Surrogate-model predictions

monoclinic HfO2, F_i defect immediately neighbouring the Li-on-Hf substitution
functional: surrogate HSE06
remark: shallow levels aren't counted
ε(-1/-2) − E_V: 1.43 eV